These calculated values have been blurred a little, so none is exact

Compound	Symmetry	System	Theory	Remark	Result
4H-carborundum	-	substitutional boron impurity at the silicon site adjacent to a substitutional vanadium impurity at the silicon site	approximate hybrid DFT (HSE06)	-	(-/2-) level relative to the valence band maximum 2.46 eV
rhombohedral lanthanum aluminum oxide	-	interstitial fluorine (F$_{i}$) diffusion, singly positive	approximate hybrid DFT (HSE06)	r2SCAN's barrier changed by +0.34 eV from the smaller supercell to the larger, so it may not be converged in the cell's size; At the highest saddle the closed shell isn't the lowest electronic state	barrier to migration along the (0 0 1) plane 2.31 eV
BN	F-43m	Mg on B's site next to a vacancy of B	approximate hybrid DFT (HSE06)	Mg_B–v_B can rearrange into a lower defect	(-/2-) level relative to the valence band maximum 2.37 eV
beta-Ga2O3	C2/m	Mg on Ga's site next to a vacancy of Ga	approximate hybrid DFT (HSE06)	Mg_Ga–v_Ga(+2) can rearrange into a lower defect; the host may rearrange around Mg_Ga–v_Ga(+2); Mg_Ga–v_Ga(+1) can rearrange into a lower defect; the host may rearrange around Mg_Ga–v_Ga(+1); Mg_Ga–v_Ga can rearrange into a lower defect	(2+/+) level relative to the valence band maximum 0.85 eV
β-Si3N4	P63/m	C on Si's site next to O on N's site	approximate hybrid DFT (HSE06)	some electrons of C_Si–O_N(-3) may be the host's own	(2-/3-) level relative to the valence band maximum 4.96 eV
HfO2	Pca21	vacancy of Hf next to a vacancy of O	approximate hybrid DFT (HSE06)	the host may rearrange around v_Hf–v_O(+1); the host may rearrange around v_Hf–v_O(0)	(+/0) level relative to the valence band maximum 1.52 eV
zircon-type hafnium orthosilicate	-	interstitial molybdenum (Mo$_{i}$) diffusion, doubly positive, unpaired electrons: 2	approximate hybrid DFT (HSE06)	-	migration barrier along [0 0 1] 1.04 eV
rutile germanium oxide	-	interstitial titanium (Ti$_{i}$) diffusion, net charge +4	approximate hybrid DFT (HSE06)	In r2SCAN a form with the displaced host atom further from the guest, or the host further rearranged, lies up to 0.3 eV below the lowest compact form	migration barrier along [0 0 1] 1.11 eV
alpha-aluminium oxide	R$\bar{3}$c	(C$_{Al}$–Ti$_{Al}$) defect complex	approximate hybrid DFT (HSE06)	C_Al–Ti_Al(-3) has rearranged away from the named sites; the host may rearrange around C_Al(-3)	binding energy E$_{b}$ (isolated defects minus complex) for C$_{Al}$′′′ + Ti$_{Al}^{×}$ -> (C$_{Al}$-Ti$_{Al}$)′′′ 1.62 eV
monoclinic hafnium zirconate	Pc	(C$_{O}$–V$_{O}$) defect complex, chemically ordered alloy	approximate hybrid DFT (HSE06)	-	(2-/4-) level relative to the valence band maximum 5.28 eV
2H-aluminium nitride	-	(Ti$_{Al}$–Zr$_{Al}$) defect complex	approximate hybrid DFT (HSE06)	-	binding energy E$_{b}$ (isolated defects minus complex) for Ti$_{Al}^{×}$ + Zr$_{Al}^{•}$ -> (Ti$_{Al}$-Zr$_{Al}$)$^{•}$ 0.33 eV
wurtzite gallium(III) nitride	-	(Ge$_{Ga}$–N$_{i}$) defect complex	approximate hybrid DFT (HSE06)	-	binding energy E$_{b}$ (isolated defects minus complex) for p-type limit, E$_{F}$ = E$_{v}$ -1.02 eV